Machine-learning estimates for real and hypothetical materials.

monoclinic Sr₂Ho₄MgO₉ [#6]
functional: ML-r2SCAN meta-GGA
frequency of the strongest IR mode: 237 cm^-1